Predictions of a model fitted to DFT for materials that may not exist (not first-principles results)

Compound; Functional; Remark; Conduction offset (film less substrate) [eV]
Ca4Bi2O(001) (I4/mmm) on Ge(100) (Fd-3m); ML-r²SCAN+rVV10 with HSE06 band edges; -; 0.05
Hg2GeSe4(001) (I-4) on AgInTe2(110) (I-42d); ML-r²SCAN+rVV10 with HSE06 band edges; -; -0.34
Ge(100) (Fd-3m) on LaAlO3(10-14) (R-3c); ML-r²SCAN+rVV10 with HSE06 band edges; -; -0.36
Bi2SiO5(110) (Cmc21) on CuGaSe2(101) (I-42d), fit 2; ML-r²SCAN+rVV10 with HSE06 band edges; -; 0.40
P63mc InN(10-10) on P213 FeSi(110), fit 2; ML-r²SCAN+rVV10 with HSE06 band edges; -; -1.64
ZnO(10-10) (P63mc) on RbGeI3(100) (Pm-3m); ML-r²SCAN+rVV10 with HSE06 band edges; -; -0.46
HfO2(111) (Fm-3m) on CuGaSe2(101) (I-42d); ML-r²SCAN+rVV10 with HSE06 band edges; -; 1.17
MoS2(0001) (R3m) on LaOF(101) (P4/nmm); ML-r²SCAN+rVV10 with HSE06 band edges; -; -3.97
Na3Sb(0001) (P63/mmc) on MnPS3(001) (C2/m); ML-r²SCAN+rVV10 with HSE06 band edges; -; 0.21
LaAlO3(110) (Pm-3m) on BaGeF6(11-20) (R-3m); ML-r²SCAN+rVV10 with HSE06 band edges; -; 0.09
C2/c LuNbO4(010) on Pnma CsPbBr3(010); ML-r²SCAN+rVV10 with HSE06 band edges; -; 0.68
Gd2O3(110) (Ia-3) on LaNbO4(110) (C2/c); ML-r²SCAN+rVV10 with HSE06 band edges; 4f levels left out; 0.38